These calculated values have been blurred a little, so none is exact

| Crystal | Symmetry | System | Theory | Remark | Result |
|---|---|---|---|---|---|
| C | Fd-3m | nearest-neighbor pair of O at a C site and Mg replacing a C atom | approximate HSE06 | - | neutral binding energy 5.55 eV |
| wurtzite ZnO | - | substitutional F on the O site and a single F atom replacing O side by side | approximate HSE06 | - | binding energy (Fermi level at the conduction band's bottom) -0.57 eV |
| α-quartz SiO2 | - | single N atom replacing O and F at a site normally held by O on neighbouring sites | approximate HSE06 | F_O–N_O(0) has rearranged away from the named sites | complex binding energy with E_F at mid-gap 3.71 eV |
| zinc-blende InP | - | P_In-V_In pair | approximate HSE06 | P_In–v_In(+1) can rearrange into a lower defect; P_In–v_In can rearrange into a lower defect; v_In can rearrange into a lower defect | binding energy (positive if they attract) (P_In(+2) + v_In(-1) → P_In–v_In(+1)) 1.37 eV |
| monoclinic HfO2 | - | Si_Hf-Zr_Hf pair | approximate HSE06 | - | binding energy for Si_Hf(-1) + Zr_Hf(0) → Si_Hf–Zr_Hf(-1) 0.06 eV |
| 4H-SiC | - | interstitial N adjacent to N at a site normally held by C | approximate HSE06 | N_i can rearrange into a lower defect | binding energy (positive if they attract) (N_C(+1) + N_i(0) → N_C–N_i(+1)) 0.41 eV |
| wurtzite GaN | - | nearest-neighbour configuration of As on the N sublattice and Li occupying one Ga site | approximate HSE06 | As_N–Li_Ga can rearrange into a lower defect | binding energy of the pair in charge state -2 0.13 eV |
| monoclinic ZrO2 | - | Nb atom occupying a Zr site paired with an extra, interstitial O atom | approximate HSE06 | Nb_Zr–O_i(+1) is lower with its parts further apart | charge-conserving binding energy for Nb_Zr(+1) + O_i(0) → Nb_Zr–O_i(+1) -0.16 eV |
| HfZrO4 | Pc | single F atom replacing O directly beside the V_O defect, an ordered alloy | approximate HSE06 | - | energy released by the reaction F_O(-1) + v_O(-2) → F_O–v_O(-3) 0.58 eV |
| tetragonal SrTiO3 | - | F on O's site next to F on O's site | approximate HSE06 | sensitive to the host's soft mode; the perfect host can distort, which the reference lacks | neutral complex dissociation energy -0.58 eV |
| zinc-blende ZnTe | - | Al in place of one Zn atom paired with a N_Te substitution | approximate HSE06 | - | binding energy with the Fermi level at the valence band's top 1.09 eV |
| rutile SnO2 | - | Ga on Sn's site next to N on O's site | approximate HSE06 | - | binding energy in the neutral charge state 1.06 eV |
| diamond cubic Si | Fd-3m | Sn_Si-F_i pair | approximate HSE06 | - | binding energy (positive if they attract) (Sn_Si(0) + F_i(+1) → Sn_Si–F_i(+1)) -0.49 eV |
| β-Ga2O3 | C2/m | Sn substituting for Ga paired with substitutional Zn on the Ga sublattice | approximate HSE06 | - | binding energy (positive if they attract) (Sn_Ga(+1) + Zn_Ga(+1) → Sn_Ga–Zn_Ga(+2)) 0.1 eV |
| litharge-type SnO | - | Ga_Sn-V_Sn pair | approximate HSE06 | - | E_B (neutral) 1.21 eV |
| zinc-blende SiGe | F-43m | one P atom in place of a host Si atom as a nearest neighbour of an interstitial H atom, an ordered alloy | approximate HSE06 | P_Si–H_i(+2) can rearrange into a lower defect; P_Si(+1) can rearrange into a lower defect | binding energy at E_F = the valence band's top 0.04 eV |
| bulk 2H-MoS2 | - | C_S-V_S complex | approximate HSE06 | - | energy gain upon C_S(0) + v_S(0) → C_S–v_S(0) 1.33 eV |
| crystalline InGaZnO4, with Ga and Zn ordered in rows | - | W substituting for In next to Zn on the Ga site | approximate HSE06 | W_In(+3) may not be converged | fixed-charge binding energy (q = +2) 0.77 eV |
| cubic ZnS | - | substitutional Ag on the Zn site immediately neighbouring a vacancy on the Zn sublattice | approximate HSE06 | Ag_Zn–v_Zn can rearrange into a lower defect | binding energy of the pair in charge state -3 -0.38 eV |
| zinc-blende GaAs | - | substitutional Zn on the Ga sublattice beside Te at an As site | approximate HSE06 | - | binding energy (positive if they attract) (Fermi level at the valence band's top) 0.5 eV |
| rock-salt MgO | - | Al_Mg-F_O pair | approximate HSE06 | - | binding energy (positive if they attract) (Fermi level at the valence band's top) -0.35 eV |
| ZrSiO4 | I41/amd | La on Zr's site next to Y on Zr's site | approximate HSE06 | - | fixed-charge binding energy (q = -1) -0.03 eV |
| α-Al2O3 | - | Ge on the Al site paired with Mg in place of one Al atom | approximate HSE06 | - | binding energy (positive if they attract) (between neutral defects) 6.44 eV |
| Cu2O | Pn-3m | interstitial H beside a vacancy on the Cu site | approximate HSE06 | - | pair binding energy for a Fermi level at mid-gap 2.42 eV |
| HfSiO4 | I41/amd | empty Hf lattice site next to a single F atom replacing O | approximate HSE06 | - | charge-conserving binding energy for F_O(+1) + v_Hf(-2) → F_O–v_Hf(-1) 2.32 eV |
| orthorhombic Si2N2O | - | B substituting for Si next to an O atom occupying a N site | approximate HSE06 | - | binding energy in the neutral charge state 5.52 eV |
| cubic Y2O3 | Ia-3 | Y monovacancy as a nearest neighbour of the H_i defect | approximate HSE06 | the host may rearrange around v_Y–H_i(+2); the host may rearrange around v_Y(+1) | binding energy of the complex formed via v_Y(+1) + H_i(+1) → v_Y–H_i(+2) 0.75 eV |
| zinc-blende ZnSe | - | In atom occupying a Zn site next to a H interstitial | approximate HSE06 | - | defect-pair binding energy for In_Zn(+1) + H_i(+1) → In_Zn–H_i(+2) -0.35 eV |
| β-Si3N4 | - | single Ge atom replacing Si in the first coordination shell of an interstitial H atom | approximate HSE06 | - | neutral complex dissociation energy 0.8 eV |
| alpha-quartz GeO2 | P3121 | F-on-O substitution and Hf occupying one Ge site side by side | approximate HSE06 | F_O–Hf_Ge(-1) has rearranged away from the named sites | complex binding energy, F_O(-1) + Hf_Ge(0) → F_O–Hf_Ge(-1) 0.08 eV |
| wurtzite AlN | - | Y_Al-V_N pair | approximate HSE06 | - | equilibrium binding energy at mid-gap 0.7 eV |